Estimated by a model fitted to DFT

## monoclinic HfO2 (P21/c), 1NN complex of the La_Hf substitutional defect with a single Hf vacancy
estimated HSE06 results
binding energy evaluated at the host's own trapped hole's level: 0.36 eV

## 3C-SiC, Ge occupying one Si site and an extra F atom between lattice sites side by side
estimated HSE06 results
binding energy, neutral complex from neutral partners: -0.02 eV

## α-Al2O3, As atom occupying an O site next to La at an Al site
estimated HSE06 results
binding energy with the Fermi level at the valence band's top: 0.9 eV

## wurtzite AlN, complex of a Fe_Al substitution and Sn at an Al site
ML-HSE06 results
binding energy (positive if they attract) (between neutral defects): 1.95 eV